Estimates, from a fitted model

Table. ML-estimated a lattice parameter [ångströms].
HfZrMoC3 (Fm-3m), 3.90
LaNi (Pm-3m), 4.00
La0.85Er0.15 (Fm-3m), 5.70
ErZnCuS2 (P-3m1), 4.04
In3Ga3.3Al1.7SnO14 (P321), 6.9
Ho2Se2S (P-3m1), 4.88
LuZn2Ge2 (I4/mmm), 4.13
ErZnSn (P63mc), 4.46
Li2ScP (Fm-3m), 6.15
Ba3MnZnSe6 (R-3c), 11.7
Pt4I3N2 (Pa-3), 7.6
Rb4SrV5BrO15 (P4), 10.3
Gd4Ru7Ge6 (Im-3m), 7.8
Cu2Si0.27ZnSn0.73Se4 (I-42m), 5.67
Ga2Er2Mg (P4/mbm), 7.6
Ce0.89La0.11O1.885 (Fm-3m), 5.71
HoSc(FeO3)2 (P63cm), 6.6
KNaPrTaO5 (P4/nmm), 6.01
HBi(WO4)2 (I4_1/a), 5.69
Sr4NaRu3O12 (P6_3mc), 6.01
Eu0.95Ba0.05Ag0.95TeF (P4/nmm), 4.45
KNa6PSe6 (R-3m), 10.5
Cr0.2Mn0.8S (Fm-3m), 6.9
ZrTl3 (Pm-3m), 4.39